Output of a DFT surrogate for real and hypothetical materials.

AgMg2InS4 in I-42m, O on S's site; ML-HSE06 (remark: further charges may be stable); acceptor level (0/-) above Ev: 3.04 eV
CdSiAsP in I212121, Li on Cd's site; ML-HSE06 (remark: further charges may be stable); acceptor level (0/-) above Ev: 0.01 eV
Co3O8Rb8 in I-4, #82, Sr replacing Rb; ML-r2SCAN with HSE06 band edges (remark: further charges may be stable); acceptor level (0/-) above Ev: 2.87 eV
monocalcium silicate (CaSiO3) in C2/c, #15, Li replacing Ca; ML-r2SCAN with HSE06 band edges (remark: further charges may be stable); acceptor level (0/-) above Ev: 1.84 eV
Ca3O9Sn2Zr in P21/c, #14, La replacing Ca; ML-HSE06 (remark: further charges may be stable); acceptor level (0/-) above Ev: 4.93 eV
FeCrS3 in R3c, As on Cr's site; ML-r2SCAN+rVV10 with HSE06 band edges (remark: further charges may be stable); acceptor level (0/-) above Ev: 1.29 eV
BeP2Zn2 in P1, #1, vacant Be site; ML-HSE06 (remark: further charges may be stable); acceptor level (0/-) above Ev: 0.03 eV
Gd4Y2Si3C3O21 in P-1, P on C's site; ML-HSE06 (remark: further charges may be stable); acceptor level (0/-) above Ev: 4.39 eV